Surrogate-model predictions

Task: estimate the ML-estimated HSE06 result for one Be atom in an interstitial position next to substitutional Cu on the Hf site in monoclinic HfO2 (P21/c) (remark: shallow levels aren't counted).
Answer: thermodynamic charge transition level (+1/0) from the valence band 1.31 eV

Q: What does ML-predicted HSE06 give for a Be atom at an interstitial site beside a F atom occupying an O site in θ-Al2O3?
A: The Fermi-level-dependent binding energy at the valence band's top is -1.09 eV.

Task: estimate the ML-estimated HSE06 result for Nb on the Si sublattice and an extra H atom between lattice sites side by side in 4H-SiC (remark: shallow levels aren't counted).
Answer: 0/-1 level, VBM-referenced 2.37 eV

Q: What does surrogate HSE06 give for one Co atom in an interstitial position as a nearest neighbour of one C atom in an interstitial position in silicon?
A: The fixed-charge binding energy for C_i(-1) + Co_i(0) → C_i–Co_i(-1) is 1.7 eV.